At the ML-r2SCAN shifted to the HSE06 gap level, actinium nickel oxide (Ac2Ni2O5) (Pnma) shows a limiting efficiency of a 0.5-micrometre-thick solar cell based on the direct absorption spectrum of 1 %.
At the ML-r²SCAN level, AgInTiSe3 (Cmcm) shows a Debye-averaged speed of sound of 2.1 km/s.
At the ML-r2SCAN+rVV10 level, C14H14Br2N4Sn (P2/c) shows a predicted volume deformation potential of the minimum direct band gap of 1.1 eV.
According to ML-r²SCAN, Na4As2S6 (C2/c) has an ionic dielectric constant of 3.3.
At the ML-r2SCAN+rVV10 shifted to the HSE06 gap level, Fr2Ca2InBi2Cl13 (R-3c) shows a n (E ∥ c, λ = 589 nm) of 1.9.
According to ML-r²SCAN, ZrCuRh2 (F-43m) has an imaginary part of the interband dielectric function at 0.75 eV of 42.
According to ML-r²SCAN, the Gd-Ti-Ga compound GdTiGa (R3m) has a resistivity–mean free path product (ρλ) of 33 ×10⁻¹⁶ Ω m².
At the ML-r²SCAN level, the Ba-Y compound Ba2Y (P4/mmm) shows a speed of sound (longitudinal) of 2.5 km/s.
At the ML-r²SCAN level, KCaIn2Ta4O12 (R-3m) shows a net magnetization of 0.00 μB per atom.
According to ML-r²SCAN, PrNdScTaNi28 (P4/mmm) has a plasma frequency along the direction where it is lowest of 2.4 eV.
According to ML-r2SCAN+U, SrCaUMnO6 (P222_1) has a Poisson's ratio ν of 0.31.
At the ML-r2SCAN+U level, AcTeMoO6 (P312) shows a density of states effective mass for electrons of 5 m_0.